Crystal  Space group  Case  Method  Result
monoclinic Li₃FeAl₂O₆  #12  at 300 kelvin  ML-DFT-r2SCAN  isotopically pure κ_ph 9.3 W m⁻¹ K⁻¹
tetragonal thulium oxyiodide (TmOI)  #129  at 300 kelvin  ML-r²SCAN+rVV10  isotopically pure κ_ph 6.0 W m⁻¹ K⁻¹
In2Te3Se2  Cm  at 300 K  ML-r²SCAN+rVV10  isotopically pure κ_ph 1.86 W m⁻¹ K⁻¹
tetragonal Zn₂SiGeP₄  #82  -  ML-r²SCAN+rVV10  κ_L (avg., isotopically pure, 300 K, r2SCAN-BTE) 34 W m⁻¹ K⁻¹